Calculated results with some random noise added

With approximate r²SCAN, we obtain for Nᵢ migration in tetragonal strontium titanium trioxide in I4/mcm (-1 charge state) a migration barrier (in all three dimensions) of 1.06 eV. Calculations on Geᵢ migration in zircon-type ZrSiO₄ in I4₁/amd (neutral) with approximate r²SCAN yield a migration barrier (along [0 0 1]) of 0.55 eV. Calculations on Sn migration by the interstitial mechanism in LaAlO3 in R-3c (rhombohedral, charge +4) with approximate r²SCAN (remark: In r2SCAN a form with the displaced host atom further from the guest, or the host further rearranged, lies up to 0.5 eV below the lowest compact form) yield a migration barrier (in all three dimensions) of 3.37 eV. Calculations on P migration by the vacancy mechanism in AlAs in F-43m (zinc-blende, on As's site, paired with a vacancy of As, charge +1) with approximate HSE (remark: The lowest form's or the saddle's largest moves, in the smaller cell and then in HSE06, add up to over 0.8 Å, so HSE06's value is less sure) yield a migration barrier (in all three dimensions) of 2.7 eV. With approximate HSE, we obtain for Niᵢ migration in θ-aluminum(III) oxide in C2/m (+2 charge state, unpaired electrons: 2) a migration barrier (along [0 1 0]) of 0.03 eV. With approximate r²SCAN, we obtain for diffusion of the C(O)-V(O) complex in zircon-type hafnium(IV) silicate in I4₁/amd (-2 charge state) (remark: At the highest saddle the closed shell isn't the lowest electronic state) a migration barrier (along [0 1 0]) of 4.03 eV. Calculations on Hᵢ migration in zinc-blende gallium(III) antimonide in F4̄3m (-1 charge state) with approximate r²SCAN yield a migration barrier (in all three dimensions) of 0.83 eV. Calculations on B migration by the interstitial mechanism in Co in P63/mmc (hcp) with approximate r²SCAN yield a migration barrier (within the (0 0 1) plane) of 1.11 eV. With approximate r²SCAN, we obtain for interstitial vanadium diffusion in hexagonal lanthanum sesquioxide in P3̄m1 (+5 charge state) (remark: The lowest form's or the saddle's largest moves, in the smaller cell and then in HSE06, add up to over 0.8 Å, so HSE06's value is less sure) a migration barrier (within the (0 0 1) plane) of 1.1 eV. Calculations on Pd migration by the interstitial mechanism in TiO2 in I41/amd (anatase, charge +2) with approximate r²SCAN yield a migration barrier (in all three dimensions) of 1.47 eV. Calculations on Inᵢ migration in orthorhombic disilicon dinitride oxide in Cmc2₁ (+1 charge state) with approximate r²SCAN yield a migration barrier (along [0 0 1]) of 0.9 eV. With approximate r²SCAN, we obtain for Cuᵢ migration in α-quartz germanium(IV) oxide in P3₁21 (+1 charge state) a migration barrier (along [0 0 1]) of 0.55 eV. With approximate HSE, we obtain for Ru migration by the interstitial mechanism in SiC in P63mc (4H, charge 0) a migration barrier (within the (0 0 1) plane) of 1.78 eV. Calculations on Ta migration by the interstitial mechanism in Si in Fd-3m (diamond-cubic, charge +1, unpaired electrons: 2) with approximate r²SCAN yield a migration barrier (in all three dimensions) of 2.16 eV. Calculations on diffusion of the C(O)-V(O) complex in polar orthorhombic hafnium(IV) oxide in Pca2₁ (-2 charge state) with approximate HSE yield a migration barrier (along [0 0 1]) of 3.52 eV. With approximate r²SCAN, we obtain for Bᵢ migration in bcc molybdenum in Im3̄m a migration barrier (in all three dimensions) of 1.15 eV. With approximate r²SCAN, we obtain for Alᵢ migration in zinc-blende ZnSe in F4̄3m (+1 charge state) a migration barrier (in all three dimensions) of 0.72 eV. With approximate HSE, we obtain for Mg migration by the interstitial mechanism in CdTe in F-43m (zinc-blende, charge +2) a migration barrier (in all three dimensions) of 0.41 eV. Calculations on He migration by the interstitial mechanism in WS2 in P63/mmc (bulk 2H, charge 0) with approximate HSE yield a migration barrier (within the (0 0 1) plane) of 0.75 eV. With approximate r²SCAN, we obtain for Hfᵢ migration in rhombohedral lithium metatantalate in R3c (+4 charge state) a migration barrier (within the (0 0 1) plane) of 4.98 eV.